Machine-learning estimates, not calculations

ML-estimated r2SCAN+rVV10 run on face-centered cubic Rh(110)/C54 RuAl₂(111) stack (remark: this method failed a lab check: work of separation) finished: ideal work of separation = 4.8 J/m²